Predictions of a model fitted to DFT for known or invented materials (not first-principles results).

1. BO (R32): ML-HSE06 high-frequency relative permittivity 2.83
2. MgCo₂RuRh₂(401) surface (Cmc2₁): ML-r2SCAN surface energy 2.03 J/m^2
3. CoPt (001) deposited on Sr₂GeSe₄ (010), fit 2: ML-r²SCAN+rVV10 with HSE06 band edges (remark: this method failed a lab check) Schottky barrier to the conduction band 0.73 eV
4. RbNa₂As(011) surface (Pmmn): ML-r²SCAN+rVV10 ionisation energy 2.26 eV